Predictions of a model fitted to DFT for known or invented materials:

Hg2ZnS3 (mercury zinc sulfide) [#82]; ML-r²SCAN+rVV10; lattice contribution to the thermal conductivity at room temperature (directional average, single isotope per element, r2SCAN + BTE) 0.6 W/m·K
Pt6ZnN2 (platinum zinc nitride) [#12]; ML-r2SCAN; formation energy 0.0 eV atom⁻¹
single-layer WS2/Sc(10-10) interface; ML-r²SCAN+rVV10; energy per unit area to separate the interface into unrelaxed slabs 2.1 J m-2
Mo(110)/MgSiN2(100) (β-NaFeO2 structure) stack; ML-r²SCAN+rVV10 with HSE06 band edges; Φ_Bn 2.8 eV